compound	symmetry	theory	maximum phonon gap [cm⁻¹]
LaSbO4	P21/c	ML-r²SCAN	12
Y2GaSbO7	Imma	ML-r²SCAN	6
ZrNiCu	Pnma	ML-r²SCAN	2
Ga2MgSe4	Fd-3m	ML-r2SCAN+rVV10	19
K4Li4SiGeO8	P1	ML-r²SCAN	137
MgB4As4Te	R3m	ML-r²SCAN	163
Hf2O	P-3m1	ML-r²SCAN	112
Ce2AlN	P63/mmc	ML-r²SCAN	69